Machine-learning estimates

With ML-r2SCAN+U, we obtain for a (100)-oriented surface of Y$_{2}$NiScO$_{6}$ (P2$_{1}$/c, #14) (from the bulk band edges) an ionization potential of 5.70 eV.
With ML-DFT-r2SCAN, we obtain for BaAl$_{2}$Sb$_{2}$Se$_{7}$ (R$\bar{3}$, #148) (temperature: 300) a mean lattice thermal conductivity with one isotope of each element at 300 K by the Boltzmann equation in r2SCAN of 0.59 W/(m K).
Calculations on Sc$_{6}$GeTe$_{2}$ (Pnma, #62) with ML-DFT-r2SCAN yield an estimated band gap of 0.00 eV.
With ML-DFT-r2SCAN, we obtain for non-crystalline N$_{56}$S$_{44}$ (2.884 g/cc) (remark: a learned potential made the glass) a static dielectric constant of 9.0.
Calculations on Sr$_{4}$Hf$_{7}$P$_{8}$ (P6$_{3}$/mmc, #194) with ML-DFT-r2SCAN yield a resistivity at 300 K of 58 μΩ cm.
With ML-r2SCAN+rVV10 with HSE06 band edges, we obtain for a cubic CdSe (100)/cubic AlAs (110) heterostructure a valence offset (film less substrate) of -0.33 eV.
Calculations on the (001) surface of Ag(SCO)F (Pnma) (from the bulk band edges) with ML-r2SCAN+rVV10 yield an ionization potential of 6.27 eV.
Calculations on the InP/Zn$_{0.0625}$Mg$_{0.9375}$Se heterojunction grown on GaAs(001) with ML-HSE06 + spin-orbit coupling (remark: this method failed a lab check) yield a hole barrier from the first layer into the second of 1.33 eV.
Calculations on rock salt-type TaN (110) covered by Li (110) with ML-r2SCAN+rVV10 (remark: this method failed a lab check) yield a work of separation of 2.64 J/m².
With ML-DFT-HSE06, we obtain for a Nb-for-S substitution (Nb$_{\mathrm{S}}$) in MgAl$_{2}$S$_{4}$ (I$\bar{4}$, #82) (remark: further charges may be stable) a transition level above valence band (+1/0) of 2.23 eV.
With ML-DFT-r2SCAN, we obtain for a (011)-oriented surface of Zn$_{3}$As$_{4}$O (Pna2$_{1}$, #33) an ionization potential of 5.10 eV.
Calculations on the crystalline Re$_{3}$W/Al$_{2}$O$_{3}$ interface with ML-DFT-r2SCAN (remark: a learned potential made the glass; this method failed a lab check) yield an effective work function of 4.63 eV.
With ML-DFT-r2SCAN, we obtain for CdZn$_{2}$S$_{3}$ (Fdd2, #43) an estimated band gap of 2.20 eV.
With ML-DFT-PBEsol, we obtain for ScTi$_{3}$N$_{4}$ (Pm$\bar{3}$m, #221) an estimated band gap of 0.00 eV.
With ML-r2SCAN+U, we obtain for NaLa2SbO6 (R-3) an estimated band gap of 4.78 eV.
With ML-r2SCAN+rVV10 with HSE06 band edges, we obtain for an O-for-C substitution (O$_{\mathrm{C}}$) in BaCCrS$_{4}$ (P2$_{1}$/m, #11) (remark: further charges may be stable) a transition level above valence band (+1/0) of 0.42 eV.